Estimates, from a fitted model

Columns: ML-estimated specific resistance [μΩ cm]; ML-estimated highest phonon frequency [cm⁻¹]; ML-estimated bulk modulus [GPa]; ML-estimated θ_D [K]; ML-estimated average volume per atom [Å³]
Mo<sub>0.8</sub>Ti<sub>0.2</sub>Co<sub>1.007</sub> = 37.5 290 240 395 13.07
Sr<sub>2</sub>Zr<sub>4</sub>O = 90 410 71 248 24.2
SrNi<sub>2</sub>Sb<sub>2</sub> = 37.4 210 62 233 20.9
BaIn<sub>9</sub>Co<sub>2</sub> = 28.2 210 58 207 23.6
LaCo0.8Ni0.2PO = 315 500 110 351 16.32
SmNiB<sub>3</sub> = 54 830 170 584 11.02
TbCr<sub>4</sub>Sb<sub>12</sub> = 162 230 75 261 23.2
Sn<sub>9</sub>Ru<sub>1.8</sub>Fe<sub>0.2</sub> = 85 210 90 246 22.4